Properties predicted by machine learning

Crystal & Functional & Remark & Mass density (ρ) [g/cm3] \\
\hline
a-Sn$_{23.6}$Zn$_{10.5}$Ga$_{3.4}$O$_{62.6}$ & ML-r²SCAN+rVV10 & a learned potential made the glass & 6.31 \\